ML estimates for materials that may not exist:

Ga2AuIr2 (No. 127) / ML-DFT (r2SCAN) / phonon-limited resistivity at 300 K 22.1 μΩ cm
Co(0001) on N-ended Ti3AlN(111) (antiperovskite structure) / ML-r2SCAN+rVV10 (remark: this method failed a lab check) / work of separation 3.96 J/m²
Pt2BaO5 (No. 4), Ba-site K / an ML model of the study of a defect (r2SCAN, against HSE06's band edges) (remark: further charges may be stable) / defect's formation energy in mid-gap, under the growth that favours it -0.13 eV
thorium dioxide (No. 58), O-site Cl / ML-r2SCAN with HSE06 band edges (remark: further charges may be stable) / transition level above valence band (0/-1) 5.34 eV
Mn9Cr2Cd2S14 (Pc), F on S's site / ML-r2SCAN+rVV10 with HSE06 band edges (remark: further charges may be stable) / transition level above valence band (+1/0) 1.44 eV
amorphous Si46Sc28La15Co11 oxide / ML-hybrid DFT (HSE06) (remark: a learned potential made the glass) / estimated gap with tail states 5.18 eV
RbBiSnS4 (P21/c) / ML-r2SCAN+rVV10 / estimated band gap 1.86 eV
barium samarium niobate (No. 225) / ML-DFT (r2SCAN) / mean lattice thermal conductivity with one isotope of each element at 300 K by the Boltzmann equation in r2SCAN 2.38 W/(m K)
Pb (111) bonded to MgTiO3 (10−14) / ML-r2SCAN+rVV10 (remark: this method failed a lab check) / work of separation 0.43 J/m²
amorphous Ge82B18 oxide / ML-r2SCAN+rVV10 (remark: a learned potential made the glass) / density 3.38 g/cm³
ZnCe6Si2S14 (No. 4) / ML-r2SCAN+rVV10 / mean lattice thermal conductivity with one isotope of each element at 300 K by the Boltzmann equation in r2SCAN 1.46 W/(m K)
Al3GaO6 (No. 155), neutral missing O atom, O-rich conditions / ML-DFT (r2SCAN) / defect formation energy 6.29 eV